The following values are all machine-learning estimates of the named functional's results, rather than calculations or measurements. Some random noise has been added.

For the Au(001)-on-LiTaO3(10-10) (lithium niobate type) interface carrying B at a dose of 2.8e14 cm^-2 (remark: not checked against measurements), surrogate r2SCAN gives the relaxed work of separation (cost per unit area of detaching the film, with the impurity on the more favourable face) as 0.66 J m⁻².
Property: relaxed work of separation; system: Al3Sc(111) deposited over 6.9e14 atoms/cm² of H on VSi-terminated V3Si(001) (A15 type) (remark: not checked against measurements); surrogate r2SCAN value: about 2.20 J m⁻².
When MoSi2(001) (molybdenum disilicide type) covered first with 6.5e14 Mn atoms per square centimetre and then with NiAl(110) (remark: not checked against measurements) is treated with surrogate r2SCAN, the work of separation after relaxation is 2.7 J m⁻².
Checked the surrogate r2SCAN separation energy per unit area (after relaxation, impurity kept on the side that minimizes the energy) for AgMg(110) on ZnTiO3(0001) (ilmenite type) with 0.83 ML of S between them (remark: not checked against measurements) and got 0.34 J m⁻².
The surrogate r2SCAN+rVV10 prediction for the relaxed separation energy per unit area of Sb(0001) in contact with NiGe(011) (MnP type) across an interface containing 1.3e15 atoms/cm² of Cr (remark: this method has passed no lab check, and failed one on pairs that react) is 2.06 J m⁻².
The surrogate r2SCAN+rVV10 prediction for the relaxed work of adhesion of a layer of Ba(110) on a substrate of VC(110) (rock salt type) with F at 0.83 monolayer coverage sandwiched between them (remark: this method has passed no lab check, and failed one on pairs that react) is 2.3 J m⁻².
The surrogate r2SCAN number for the relaxed interfacial work of separation of an interface holding 1/4 ML of Mg between Ir(111) and LaPO4(001) (monazite type) (remark: not checked against measurements) is 1.0 J m⁻².
Surrogate r2SCAN+rVV10 work of separation for TiN(001) bonded to TaN-terminated Ta2N(-12-11) (ε-Fe2N type) with an amount of Mg equivalent to 0.46 ML in between (remark: this method has passed no lab check, and failed one on pairs that react): about 1.6 J m⁻².
